formula  space group  system  functional  remark  (+/0) CTL above the VBM [eV]
O4VY  I41/amd  O monovacancy (v_O)  ML-DD-RSH-CAM  further charges may be stable  4.68